# Output of a DFT surrogate for materials that may not exist (not simulated directly)

Calculations on Y (0001) bonded to α-MoB-type WB (110) with ML-r²SCAN+rVV10 (remark: this method failed a lab check) yield a work of separation W$_{sep}$ of 3.5 J m-2.
Calculations on V (110) bonded to delafossite-type PdCoO$_2$ (01$\bar{1}$1) with ML-r²SCAN+rVV10 (remark: this method failed a lab check) yield a work of separation W$_{sep}$ of 4.7 J m-2.
With ML-r²SCAN+rVV10, we obtain for Cu(001) on NaTaO3(001) (orthorhombic perovskite structure) (remark: this method failed a lab check) a work of separation W$_{sep}$ of 0.9 J m-2.
With ML-r²SCAN+rVV10, we obtain for AgMg (110) bonded to zircon-type YVO$_4$ (110) (remark: this method failed a lab check) a work of separation W$_{sep}$ of 0.9 J m-2.
With ML-r²SCAN+rVV10, we obtain for Sn (100) bonded to zircon-type HfSiO$_4$ (101) (remark: this method failed a lab check) a work of separation W$_{sep}$ of 0.8 J m-2.
Calculations on Ce (001) bonded to TiO$_2$ (100) (rutile type) with ML-r²SCAN+rVV10 (remark: this method failed a lab check) yield a work of separation W$_{sep}$ of 2.1 J m-2.
With ML-r²SCAN+rVV10, we obtain for Mo (110) bonded to Sc-terminated aluminium diboride-type ScB$_2$ (11$\bar{2}$1) (remark: this method failed a lab check) a work of separation W$_{sep}$ of 3.1 J m-2.
Calculations on Mg(0001) on GaPO4(01−12) (berlinite structure) with ML-r²SCAN+rVV10 (remark: this method failed a lab check) yield a work of separation W$_{sep}$ of 1.3 J m-2.